# Predictions of a model fitted to DFT for possibly hypothetical materials (not calculations)

According to ML-r²SCAN, NiRuP in Cm has a 700–1350 nm absorption cross section per volume of a sphere in water in the small-particle limit of 4.69 μm²/μm³. At the ML-r²SCAN level, La6PtSi2 in Immm shows a 700–1350 nm absorption cross section per volume of a sphere in water in the small-particle limit of 4.97 μm²/μm³. At the ML-r²SCAN level, Ca$_3$MnCu$_3$Sb$_2$ in I$\bar{4}$m2, no. 119 shows a 700–1350 nm absorption cross section per volume of a sphere in water in the small-particle limit of 4.25 μm²/μm³. At the ML-r²SCAN level, Rh2GaZn4 in R-3m shows a 700–1350 nm absorption cross section per volume of a sphere in water in the small-particle limit of 4.71 μm²/μm³. According to ML-r²SCAN, Ba2AgAl in P21/m has a 700–1350 nm absorption cross section per volume of a sphere in water in the small-particle limit of 7.00 μm²/μm³. At the ML-r²SCAN level, YZrSb4Pt4 in R3m shows a 700–1350 nm absorption cross section per volume of a sphere in water in the small-particle limit of 5.11 μm²/μm³. At the ML-r²SCAN level, Au$_7$Bi in C2/m, no. 12 shows a 700–1350 nm absorption cross section per volume of a sphere in water in the small-particle limit of 3.03 μm²/μm³. At the ML-r²SCAN level, Zr$_2$CuHf$_3$ in Cmmm, no. 65 shows a 700–1350 nm absorption cross section per volume of a sphere in water in the small-particle limit of 4.10 μm²/μm³. At the ML-r²SCAN level, SrRe in Imma, no. 74 shows a 700–1350 nm absorption cross section per volume of a sphere in water in the small-particle limit of 7.29 μm²/μm³. According to ML-r²SCAN, Ca2Rh3NiAs4 in P-4m2 has a 700–1350 nm absorption cross section per volume of a sphere in water in the small-particle limit of 6.48 μm²/μm³. According to ML-r²SCAN, Mg$_9$Cu$_3$Ge$_{12}$Ir$_8$ in Cmcm, no. 63 has a 700–1350 nm absorption cross section per volume of a sphere in water in the small-particle limit of 6.06 μm²/μm³. According to ML-r²SCAN, ScMgSn in P63/mmc has a 700–1350 nm absorption cross section per volume of a sphere in water in the small-particle limit of 5.90 μm²/μm³. According to ML-r²SCAN, YRhAl$_3$ in I4mm, no. 107 has a 700–1350 nm absorption cross section per volume of a sphere in water in the small-particle limit of 4.78 μm²/μm³. At the ML-r²SCAN level, NbV6W2 in P-3m1 shows a 700–1350 nm absorption cross section per volume of a sphere in water in the small-particle limit of 4.12 μm²/μm³. According to ML-r²SCAN, Hf$_4$Pd$_3$Sc in Pmmm, no. 47 has a 700–1350 nm absorption cross section per volume of a sphere in water in the small-particle limit of 4.86 μm²/μm³. At the ML-r²SCAN level, CoW2 in Fm-3m shows a 700–1350 nm absorption cross section per volume of a sphere in water in the small-particle limit of 3.61 μm²/μm³. At the ML-r²SCAN level, La2NiGe8 in P4/mmm shows a 700–1350 nm absorption cross section per volume of a sphere in water in the small-particle limit of 2.75 μm²/μm³. At the ML-r²SCAN level, YIn7 in Fm-3m shows a 700–1350 nm absorption cross section per volume of a sphere in water in the small-particle limit of 1.63 μm²/μm³. According to ML-r²SCAN, HfNb2 in C2/m has a 700–1350 nm absorption cross section per volume of a sphere in water in the small-particle limit of 3.69 μm²/μm³. According to ML-r²SCAN, NbMn in Imma, no. 74 has a 700–1350 nm absorption cross section per volume of a sphere in water in the small-particle limit of 3.30 μm²/μm³. At the ML-r²SCAN level, SrGe$_{10}$Zn$_2$ in Fmmm, no. 69 shows a 700–1350 nm absorption cross section per volume of a sphere in water in the small-particle limit of 2.65 μm²/μm³. At the ML-r²SCAN level, ScTa$_2$Ru$_2$ in Cmcm, no. 63 shows a 700–1350 nm absorption cross section per volume of a sphere in water in the small-particle limit of 3.61 μm²/μm³. At the ML-r2SCAN+rVV10 level, La$_4$SiAlTe$_2$ in P2/m, no. 10 shows a 700–1350 nm absorption cross section per volume of a sphere in water in the small-particle limit of 9.1 μm²/μm³. At the ML-r²SCAN level, Mo$_3$PC$_5$ in I4/mcm, no. 140 shows a 700–1350 nm absorption cross section per volume of a sphere in water in the small-particle limit of 4.19 μm²/μm³.